RbTlBr<sub>4</sub> (P2<sub>1</sub>2<sub>1</sub>2<sub>1</sub>, No. 19); ML-DFT-HSE06; high-frequency dielectric constant: 3.44